Surrogate-model predictions

{"compound": "TaNi3(001)/BaBr2(001) stack", "method": "surrogate r2SCAN+rVV10", "remark": "this method failed a lab check: work of separation", "work of separation (WoS) [J m⁻²]": 0.86}
{"compound": "Cu(111)/RbBr(110) stack", "method": "surrogate r2SCAN+rVV10", "remark": "this method failed a lab check: work of separation", "work of separation (WoS) [J m⁻²]": 0.4}
{"compound": "TiO(001)/TiRu(100) stack", "method": "surrogate r2SCAN+rVV10", "work of separation (WoS) [J m⁻²]": 3.31}
{"compound": "PbO(001) covered by Cu(111)", "method": "surrogate r2SCAN+rVV10", "remark": "this method failed a lab check: a work of adhesion's change between two substrates", "interfacial cleavage energy [J m⁻²]": 0.77}
{"compound": "Immm K2PtS2(011) on Pm-3m K3OI(100)", "method": "surrogate r2SCAN+rVV10", "work of separation (WoS) [J m⁻²]": 0.41}
{"compound": "corundum-structured Ga2O3(11−20) covered by Ti(0001)", "method": "surrogate r2SCAN+rVV10", "remark": "this method failed a lab check: a work of adhesion's change between two substrates", "interfacial cleavage energy [J m⁻²]": 4.76}
{"compound": "Fddd Sc2S3(001) on F-43m ScNiSb(110)", "method": "surrogate r2SCAN+rVV10", "work of separation (WoS) [J m⁻²]": 1.18}
{"compound": "P63/m Nb3S4(10-10) on F-43m NiMnSb(110)", "method": "surrogate r2SCAN+rVV10", "work of separation (WoS) [J m⁻²]": 1.49}
{"compound": "Pm-3m FeCo(110) on P4mm PbTiO3(210)", "method": "surrogate r2SCAN+rVV10", "remark": "this method failed a lab check: work of separation", "work of separation (WoS) [J m⁻²]": 1.94}
{"compound": "Fm-3m Co(100) on Fd-3m LaRu2(100)", "method": "surrogate r2SCAN+rVV10", "work of separation (WoS) [J m⁻²]": 3.56}
{"compound": "Cmcm YGe(111) on Fm-3m Co2MnGe(100)", "method": "surrogate r2SCAN+rVV10", "work of separation (WoS) [J m⁻²]": 3.29}
{"compound": "Fm-3m SrF2(111) on Pbam Pb3O4(110)", "method": "surrogate r2SCAN+rVV10", "work of separation (WoS) [J m⁻²]": 0.29}